Cd2Sb2O7 (Fd-3m), at 300 K / ML-r²SCAN / wave-like tunneling share of κL in percent: 8
CoFeVO₅ (Cmc2₁), evaluated at temperature T = 300 K / ML-r2SCAN+U / wave-like tunneling share of κL in percent: 7